Please note that all values here are machine-learned estimates of the indicated method's results, not actual calculations or measurements. Some random noise has been added.

Note on the aluminum(111)/zirconium monosilicide (210) (FeB structure) boundary decorated with 1.1e15 Ti atoms per square centimetre (remark: this method has passed no lab check, and failed one on pairs that react): relaxed work of separation (impurity left on the energetically preferred surface) with surrogate r2SCAN+rVV10 is about 3.4 J m-2.
The surrogate DFT-r2SCAN value of the relaxed separation work (lower of the values for leaving the impurity on the film or on the substrate) for nickel(001) on Pd-terminated PdCoO2(0001) (delafossite structure) with O at a dose of 2.1e14 cm^-2 between them (remark: not checked against measurements) is 3.4 J m-2.
Surrogate DFT-r2SCAN impurity-modified work of separation for platinum(001) on strontium molybdate (112) (scheelite structure) with Mg at an areal density of 7.4 nm^-2 between them (remark: not checked against measurements): about 0.81 J m-2.
In surrogate r2SCAN+rVV10, the interfacial work of separation associated with the ruthenium(0001)/lead(II) oxide (001) (litharge structure) stack with Si impurities at 8.4e14 cm⁻² between the layers (remark: this method failed a lab check: a work of adhesion's change between two substrates) is about 0.52 J m-2.
We report the surrogate DFT-r2SCAN relaxed film-substrate work of separation for silver(001) deposited over H at a dose of 1.1e15 cm^-2 on dimolybdenum nitride (001) (anti-anatase structure) (remark: not checked against measurements) as about 1.1 J m-2.
The surrogate DFT-r2SCAN result for the relaxed work of separation (impurity left on the energetically preferred surface) of the interface between bismuth(0001) and alumina(0001) (corundum structure) containing B impurities at 1.2e15 cm⁻² (remark: not checked against measurements) is about 0.3 J m-2.
Our surrogate DFT-r2SCAN estimate of the relaxed interfacial work of separation for niobium(110) deposited over Mn at an areal density of 13.3 nm^-2 on magnesium titanate (10-14) (ilmenite structure) (remark: not checked against measurements) is 1.5 J m-2.
Surrogate r2SCAN+rVV10 | gallium(010) on magnesium fluoride (100) (rutile structure) with Al at an areal density of 12.5 nm^-2 between them (remark: this method failed a lab check: a work of adhesion's change between two substrates) | work of separation (relaxed, with the impurity staying on whichever surface gives the lower energy) | 0.4 J m-2
[surrogate r2SCAN+rVV10] The relaxed adhesion energy (work per area to split the interface, minimized over which surface keeps the impurity) for nickel(111)/silicon nitride (0001) (β-silicon nitride structure) with 2.0 atoms of N per square nanometre between film and substrate (remark: this method failed its lab check) is about 2.1 J m-2.
The entry for nickel(111) on TaN-terminated tantalum nitride (11-21) (ε-TaN structure) with 3.8 F atoms per square nanometre where the two meet (remark: this method has passed no lab check, and failed one on pairs that react) records the surrogate r2SCAN+rVV10 work of separation as 1.6 J m-2.
For calcium fluoride (111) (fluorite structure) coated with silver(001), with H at 1/3 monolayer coverage at the boundary (remark: this method failed a lab check: a work of adhesion's change between two substrates), the work of separation after relaxation at the surrogate r2SCAN+rVV10 level of theory is 0.4 J m-2.
The short answer is that the surrogate r2SCAN+rVV10 relaxed work of adhesion for an interface holding 0.20 ML of F between platinum(111) and tin dioxide (110) (rutile structure) (remark: this method failed a lab check: a work of adhesion's change between two substrates) is about 1.9 J m-2.
The surrogate r2SCAN+rVV10 value of the film-substrate work of separation (including relaxation, with the impurity remaining on the surface where it is more stable) for the tungsten(110)/niobium carbide (110) (rock salt structure) boundary decorated with P at a coverage of 0.75 ML (remark: this method has passed no lab check, and failed one on pairs that react) is 2.5 J m-2.
For the relaxed interfacial work of separation for the strontium(111)/W-terminated tungsten carbide (0001) (tungsten carbide structure) interface after the addition of 3/4 ML of Cl (remark: this method has passed no lab check, and failed one on pairs that react), the surrogate r2SCAN+rVV10 value is 2.0 J m-2.
